formula	space group	theory	predicted band gap [eV]
LiSnB3As4	P2/m	ML-HSE06	0.93